Crystal, Space group, Method, Direction-averaged coefficient of linear thermal expansion (CLTE) at room temperature [×10⁻⁶ K⁻¹]
N₂Ti₂V, "R3̄m, #166", ML-r2SCAN, 6.6
Al₃Fe₅, "Im3̄m, #229", ML-r2SCAN, 12.3
PbGeO4, I41/amd, ML-r2SCAN, 5.1
P₄Pt₂Sr, "Pna2₁, #33", ML-r2SCAN, 7.6